Estimated by a model fitted to DFT

1. GaN, complex formed by a carbon atom occupying a nitrogen lattice site and the vanadium interstitial: estimated HSE06 hybrid DFT complex binding energy (positive = bound) for (C_N-vanadiumᵢ)× from C_N′ + vanadiumᵢ• 1.07 eV
2. 2H-WS2 [P63/mmc], Al_W-Ga_W pair: ML-HSE06 binding energy (positive if they attract) (between neutral defects) 0.36 eV
3. Cu2O [Pn-3m], Cl atom occupying an O site next to interstitial N: ML-predicted HSE06 binding energy (positive if they attract) (Cl_O(+1) + N_i(0) → Cl_O–N_i(+1)) -0.06 eV
4. 3C-SiC [F-43m], complex of the V_Si defect and substitutional Cl on the C site at nearest-neighbour separation: surrogate HSE06 binding energy (positive if they attract) (between neutral defects) 5.89 eV
5. bixbyite In2O3, W occupying one In site paired with W on the In sublattice at nearest-neighbour distance: estimated HSE06 complex binding energy with E_F at the host's own trapped hole's level -2.49 eV
6. cubic Y2O3, nearest-neighbour pair of Cl on the O sublattice and Al on the Y sublattice: estimated HSE06 binding energy (positive if they attract) (Al_Y(0) + Cl_O(0) → Al_Y–Cl_O(0)) 1.28 eV
7. MgO [Fm-3m], K_i defect and Mg occupying one O site side by side: ML-HSE06 binding energy of the pair in charge state -1 1.37 eV
8. α-Al2O3, substitutional Te on the O sublattice paired with interstitial Ni: ML-predicted HSE06 complex binding energy with E_F at the conduction band's bottom 0.81 eV
9. rutile TiO2, Ga occupying one Ti site with a single Ni interstitial as its nearest neighbour: ML-estimated HSE06 charge-conserving binding energy for Ga_Ti(-1) + Ni_i(0) → Ga_Ti–Ni_i(-1) 0.28 eV
10. rutile GeO2, S substituting for O paired with Cl at a site normally held by O at nearest-neighbour distance: ML-estimated HSE06 binding energy for all-neutral constituents 0.19 eV
11. α-quartz SiO2 [P3221], Y on Si's site next to interstitial Cu: surrogate HSE06 binding energy (positive if they attract) (Y_Si(0) + Cu_i(+1) → Y_Si–Cu_i(+1)) 2.34 eV
12. o-HfO2 [Pca21], In in place of one Hf atom next to Ta at a Hf site: ML-estimated HSE06 E_B (neutral) 4.3 eV
13. zinc-blende GaSb, Si-on-Sb substitution next to substitutional Ag on the Ga site: ML-HSE06 binding energy (positive if they attract) (Ag_Ga(0) + Si_Sb(-1) → Ag_Ga–Si_Sb(-1)) 0.15 eV
14. hafnon, HfSiO4, carbon substituting for hafnium next to oxygen substituting for silicon: ML-HSE06 pair binding energy at total charge -6 0.27 eV
15. wurtzite AlN [P63mc], Te occupying one N site next to substitutional Y on the Al site: surrogate HSE06 binding energy of the +3 complex 0.84 eV
16. sphalerite (ZnS), nearest-neighbour pair of one Ag atom in place of a host Zn atom and Hf substituting for Zn: estimated HSE06 energy gain upon Ag_Zn(-1) + Hf_Zn(+2) → Ag_Zn–Hf_Zn(+1) 0.9 eV